Surrogate-model predictions for real and hypothetical materials.

Task: estimate the ML model of the study of a defect (r2SCAN+rVV10, against HSE06's band edges) result for H_i in tetragonal CaBiSe2F (P4/nmm) (remark: further charges may be stable).
Answer: E_f(defect) at EF = (EV + EC)/2 for the most favorable chemical potentials 0.76 eV

Task: estimate the ML-r2SCAN+rVV10 with HSE06 band edges result for Y_Sr in monoclinic Sr2YPaAs4 (P2/m) (in the growth that favours it most) (remark: further charges may be stable).
Answer: formation energy ΔEf with the Fermi level at the center of the bandgap -0.30 eV

Task: estimate the ML-r2SCAN with HSE06 band edges result for Gd_Al in orthorhombic Ca2Al2Hf2O9 (Pbcn) (in the growth that favours it most) (remark: further charges may be stable).
Answer: formation energy ΔEf with the Fermi level at the center of the bandgap 1.53 eV

Task: estimate the ML model of the study of a defect (r2SCAN+rVV10, against HSE06's band edges) result for N_S in orthorhombic BaZnS2 (Pnma) (remark: further charges may be stable).
Answer: E_f(defect) at EF = (EV + EC)/2 for the most favorable chemical potentials 2.33 eV

Task: estimate the ML model of the study of a defect (r2SCAN, against HSE06's band edges) result for Mo_Cu in monoclinic Cu2ZnSiTeSe3 (Cm) (remark: further charges may be stable).
Answer: E_f(defect) at EF = (EV + EC)/2 for the most favorable chemical potentials 3.64 eV

Task: estimate the ML-r2SCAN with HSE06 band edges result for C_O in xenotime holmium phosphate (in the growth that favours it most) (remark: further charges may be stable).
Answer: formation energy ΔEf with the Fermi level at the center of the bandgap 4.46 eV

Q: What does ML-r2SCAN with HSE06 band edges give for Sb_Ge in triclinic MgGe2O5 (P-1) (in the growth that favours it most) (remark: further charges may be stable)?
A: The formation energy ΔEf with the Fermi level at the center of the bandgap is -0.15 eV.

Task: estimate the ML-r2SCAN+rVV10 with HSE06 band edges result for H_i in monoclinic Nb2SiTe4 (P2_1/c) (in the growth that favours it most) (remark: further charges may be stable).
Answer: formation energy ΔEf with the Fermi level at the center of the bandgap 1.51 eV

Task: estimate the ML-r2SCAN with HSE06 band edges result for F on S's site in Li3BS3 (Pnma) (in the growth that favours it most) (remark: further charges may be stable).
Answer: formation energy ΔEf with the Fermi level at the center of the bandgap 1.69 eV

Q: What does an ML model of the study of a defect (r2SCAN, against HSE06's band edges) give for Au_In in cubic In9Ga2CoP12 (P-43m) (remark: further charges may be stable)?
A: The E_f(defect) at EF = (EV + EC)/2 for the most favorable chemical potentials is 1.68 eV.

Task: estimate the ML-r2SCAN+rVV10 with HSE06 band edges result for H_i in hexagonal tin disulfide (SnS2) (P6_3mc) (in the growth that favours it most) (remark: further charges may be stable).
Answer: formation energy ΔEf with the Fermi level at the center of the bandgap 0.49 eV

Task: estimate the ML-r2SCAN with HSE06 band edges result for Cl_S in hexagonal Y3CuGeS7 (P6_3) (in the growth that favours it most) (remark: further charges may be stable).
Answer: formation energy ΔEf with the Fermi level at the center of the bandgap 0.98 eV

Task: estimate the ML-r2SCAN with HSE06 band edges result for V_S in orthorhombic ZnAg2SiS4 (I222) (in the growth that favours it most) (remark: further charges may be stable).
Answer: formation energy ΔEf with the Fermi level at the center of the bandgap 1.75 eV

Task: estimate the ML model of the study of a defect (r2SCAN+rVV10, against HSE06's band edges) result for interstitial Ag in NaLi2LaBi2 (P-3m1) (remark: further charges may be stable).
Answer: E_f(defect) at EF = (EV + EC)/2 for the most favorable chemical potentials 1.13 eV

Task: estimate the ML-r2SCAN with HSE06 band edges result for S_i in rhombohedral iridium trifluoride (IrF3) (R-3c) (in the growth that favours it most) (remark: further charges may be stable).
Answer: formation energy ΔEf with the Fermi level at the center of the bandgap 4.34 eV

Task: estimate the ML-r2SCAN with HSE06 band edges result for H_i in hexagonal tungsten bronze-type aluminum fluoride (in the growth that favours it most) (remark: further charges may be stable).
Answer: formation energy ΔEf with the Fermi level at the center of the bandgap 1.88 eV